## NiPd2RhSe8 (10-12) surface in #157
ML-RPBE results
ΔE_Cl (RPBE): 0.05 eV

## Pd7V (1 1 1) surface in #225
an ML model of the study of adsorption in HSE06+D4 (starting from r²SCAN's structures) results
HSE06-D4 adsorption energy of CO: -2.03 eV

## Au2ZrSr (1 1 0) surface in #225
an ML model of the study of adsorption in HSE06 (starting from r²SCAN+rVV10's structures) results
energy of adsorption of CO from the Heyd–Scuseria–Ernzerhof (HSE06) functional: -1.90 eV

## YTeP2 (1 0 0) surface in #5
ML-RPBE results
ΔE_ads(CO) at the RPBE level: -0.34 eV

## LiNiSi4 (01-12) surface in #166
ML-r²SCAN results
r2SCAN-calculated hydrogen adsorption energy ΔE_H: -0.54 eV

## TiV2B6 (0 0 1) surface in #65
ML-RPBE results
ΔE_H (RPBE): -0.84 eV

## Pt3Be (1 1 1) surface in #221
ML-r²SCAN results
r²SCAN adsorption energy of CO: -2.02 eV

## MoNi3 in Pmmn, (001) surface
ML-RPBE results
ΔE_ads(OH) at the RPBE level: -0.32 eV